{"formula": "SnMnS2", "sg": "P-4m2", "xc": "ML-r2SCAN+rVV10", "electron effective mass along c [m0]": 0.86}
{"formula": "Zr10AlSb5", "sg": "I422", "xc": "ML-DFT-r2SCAN", "crystallographic density D_x [g/cc]": 7.30}
{"formula": "BaSr2BeN2F2", "sg": "R3", "xc": "ML-DFT-r2SCAN", "phonon zero-point energy E_ZP [meV/atom]": 51.8}
{"formula": "KNaO2", "sg": "P63/mmc", "xc": "ML-r2SCAN+SOC", "E_g (r2SCAN+SOC) [eV]": 2.21}
{"formula": "Gd12Rb2KO24", "sg": "C2/m", "xc": "ML-r2SCAN+U shifted to the HSE06 gap", "predicted offset of the absorption onset above the band gap [eV]": 0.120}
{"formula": "RbSbS3", "sg": "P21", "xc": "ML-r2SCAN+rVV10", "predicted min. direct gap (incl. SOC) [eV]": 2.04}
{"formula": "Co2(PO4)Cl", "sg": "C2/c", "xc": "ML-r2SCAN+U", "splitting between the lowest CB and the next like-spin CB [eV]": 0.00}
{"formula": "FeCr2AsO6", "sg": "P1", "case": "at 300 K", "xc": "ML-r2SCAN+U", "wave-like tunneling share of κ_L in percent": 3.4}